Task: estimate the ML-HSE06 with spin–orbit coupling result for In0.5Al0.0625Ga0.4375As/In0.4375Al0.5Ga0.0625As on InP(001) (remark: this method failed a lab check).
Answer: electron barrier from the first layer into the second 0.44 eV

Task: estimate the ML-HSE06 with spin–orbit coupling result for Al0.8125Ga0.1875As/In0.9375Al0.0625As0.125P0.875 on In0.486Ga0.514As(110) (remark: this method failed a lab check).
Answer: electron barrier from the first layer into the second -0.42 eV